ML-r2SCAN+rVV10 with HSE06 band edges gives TiAl(110)/Bi2TeO6(010) (remark: this method failed a lab check) a Schottky barrier Φn of 0.18 eV.
ML-r²SCAN gives Pd on AlGaN2(10-10) an interfacial energy per unit area (γ_int) of 1.35 J/m^2.
ML-r²SCAN gives I solute in hcp Co at 550 K an intergranular segregation free energy of -1.16 eV.
ML-r²SCAN predicts that Tb2O(SO3)2 (P42/ncm) (remark: without LO-TO splitting) has a top zone-centre optical mode of 1024 1/cm.